Cmc21 Si2N2O(100) on R-3c Ga2O3(0001) by ML-r2SCAN+rVV10 with HSE06 band edges → valence band offset ΔEv (positive if lower in Ga2O3) 0.05 eV
film of orthorhombic BaB2Se6(001) on orthorhombic Ca2Si(001) by ML-r2SCAN+rVV10 with HSE06 band edges → valence band offset ΔEv (positive if lower in Ca2Si) -1.65 eV
film of monoclinic In2Si2O7(110) on rhombohedral Ba2BiSbO6(01-12) by ML-r2SCAN+rVV10 with HSE06 band edges → valence band offset ΔEv (positive if lower in Ba2BiSbO6) -2.69 eV
film of hexagonal InGaO3(0001) on tetragonal Ba4As2O(001) by ML-r2SCAN+rVV10 with HSE06 band edges → valence band offset ΔEv (positive if lower in Ba4As2O) -3.67 eV
film of rhombohedral InSe(0001) on trigonal La2O3(0001) by ML-r2SCAN+rVV10 with HSE06 band edges → valence band offset ΔEv (positive if lower in La2O3) 0.57 eV
film of tetragonal TeO2(110) on cubic GaSb(110) by ML-r2SCAN+rVV10 with HSE06 band edges → valence band offset ΔEv (positive if lower in GaSb) -2.39 eV
film of trigonal Nd2O3(0001) on orthorhombic LaInO3(110) by ML-r2SCAN+rVV10 with HSE06 band edges (remark: 4f levels left out) → valence band offset ΔEv (positive if lower in LaInO3) 0.07 eV
film of hexagonal InN(0001)A on cubic InP(111)B, lattice match 2 by ML-r2SCAN+rVV10 with HSE06 band edges → valence band offset ΔEv (positive if lower in InP) -0.52 eV
film of trigonal PbSb2O6(10-11) on orthorhombic K2Se3(110) by ML-r2SCAN+rVV10 with HSE06 band edges → valence band offset ΔEv (positive if lower in K2Se3) -1.51 eV
F-43m CdSe(110) on R-3m BaSiF6(11-20) by ML-r2SCAN+rVV10 with HSE06 band edges → valence band offset ΔEv (positive if lower in BaSiF6) 4.52 eV
film of cubic BeS(110) on cubic CdO(100) by ML-r2SCAN+rVV10 with HSE06 band edges → valence band offset ΔEv (positive if lower in CdO) 0.49 eV
P4/nmm TmOI(001) on R-3c Ba3W2O9(11-23) by ML-r2SCAN+rVV10 with HSE06 band edges (remark: 4f levels left out) → valence band offset ΔEv (positive if lower in Ba3W2O9) 0.72 eV
film of cubic SiGe(110) on cubic Y3Al5O12(110) by ML-r2SCAN+rVV10 with HSE06 band edges → valence band offset ΔEv (positive if lower in Y3Al5O12) 4.22 eV
film of orthorhombic CaSnO3(010) on cubic RuS2(100) by ML-r2SCAN+rVV10 with HSE06 band edges → valence band offset ΔEv (positive if lower in RuS2) -1.32 eV
film of orthorhombic SrBi2Ta2O9(100) on cubic CsPbF3(100), lattice match 3 by ML-r2SCAN+rVV10 with HSE06 band edges → valence band offset ΔEv (positive if lower in CsPbF3) -2.27 eV
film of hexagonal GaN(11-20) on orthorhombic Gd3GaO6(110) by ML-r2SCAN+rVV10 with HSE06 band edges (remark: 4f levels left out) → valence band offset ΔEv (positive if lower in Gd3GaO6) 1.03 eV